ML-DD-r2SCANH with spin-orbit coupling predicts that Ho4 O9 Sc2 in Pbam (remark: 4f levels left out) has an excess of the least direct gap over the band gap by DD-r2SCANH of 0.01 eV.

ML-DD-r2SCANH with spin-orbit coupling predicts that beta-NaFeO2-type lithium indium sulfide has an excess of the least direct gap over the band gap by DD-r2SCANH of 0.00 eV.

ML-DD-r2SCANH with spin-orbit coupling gives Hf2 Lu1 N5 Ti1 in Cmc21 an excess of the least direct gap over the band gap by DD-r2SCANH of 0.29 eV.

ML-DD-r2SCANH with spin-orbit coupling predicts that Ag1 As1 Ga2 Te2 in Cm has an excess of the least direct gap over the band gap by DD-r2SCANH of 0.00 eV.

ML-DD-r2SCANH with spin-orbit coupling gives Rb3 S16 Sc11 Te2 in I-4 an excess of the least direct gap over the band gap by DD-r2SCANH of 0.04 eV.

ML-DD-r2SCANH with spin-orbit coupling gives Mn3 Pr2 S12 Sb4 in P-1 (remark: 4f levels left out) an excess of the least direct gap over the band gap by DD-r2SCANH of 0.06 eV.

ML-DD-r2SCANH gives Cs2 N4 Pr1 Re1 in Pc (remark: 4f levels left out) an excess of the least direct gap over the band gap by DD-r2SCANH of 0.04 eV.

ML-DD-r2SCANH with spin-orbit coupling predicts that CsNpO3 in Pm-3m has an excess of the least direct gap over the band gap by DD-r2SCANH of 0.27 eV.

ML-DD-r2SCANH with spin-orbit coupling predicts that Ga1 La1 O1 S2 in Pbcm has an excess of the least direct gap over the band gap by DD-r2SCANH of 0.02 eV.

ML-DD-r2SCANH gives Cs2 Mo1 N4 U1 in Pmn21 an excess of the least direct gap over the band gap by DD-r2SCANH of 0.05 eV.

ML-DD-r2SCANH with spin-orbit coupling predicts that Co3 O24 Pb2 Sb3 Ti4 in R3 has an excess of the least direct gap over the band gap by DD-r2SCANH of 0.02 eV.

ML-DD-r2SCANH with spin-orbit coupling gives N3 Ni2 Ta1 in Fddd an excess of the least direct gap over the band gap by DD-r2SCANH of 0.09 eV.

ML-DD-r2SCANH predicts that Al2 C11 O6 Sc2 Si11 in P3m1 has an excess of the least direct gap over the band gap by DD-r2SCANH of 0.81 eV.

ML-DD-r2SCANH gives SrMgF4 (strontium magnesium tetrafluoride) in C2/c an excess of the least direct gap over the band gap by DD-r2SCANH of 0.01 eV.

ML-DD-r2SCANH predicts that Cs2NdReN4 in P1 (remark: 4f levels left out) has an excess of the least direct gap over the band gap by DD-r2SCANH of 0.05 eV.

ML-DD-r2SCANH predicts that Ga17 H3 P18 in R3m has an excess of the least direct gap over the band gap by DD-r2SCANH of 0.03 eV.

ML-DD-r2SCANH with spin-orbit coupling gives N8 Si3 Sn3 in R-3m an excess of the least direct gap over the band gap by DD-r2SCANH of 0.01 eV.

ML-DD-r2SCANH gives Mg2Ti3O8 in P63mc an excess of the least direct gap over the band gap by DD-r2SCANH of 0.04 eV.

ML-DD-r2SCANH with spin-orbit coupling gives N1 Na1 Pb1 in R-3m an excess of the least direct gap over the band gap by DD-r2SCANH of 0.29 eV.

ML-DD-r2SCANH with spin-orbit coupling predicts that ScGaN2 in Pna21 has an excess of the least direct gap over the band gap by DD-r2SCANH of 0.05 eV.

ML-DD-r2SCANH with spin-orbit coupling predicts that Cs2MoO4 in Pnma has an excess of the least direct gap over the band gap by DD-r2SCANH of 0.02 eV.

ML-DD-r2SCANH predicts that B2 Be1 P8 Sn1 Sr3 Y2 in F222 has an excess of the least direct gap over the band gap by DD-r2SCANH of 0.05 eV.

ML-DD-r2SCANH with spin-orbit coupling predicts that O12 Sb5 Y3 in P21 has an excess of the least direct gap over the band gap by DD-r2SCANH of 0.03 eV.

ML-DD-r2SCANH with spin-orbit coupling gives MgTa2O6 in P-3 an excess of the least direct gap over the band gap by DD-r2SCANH of 0.12 eV.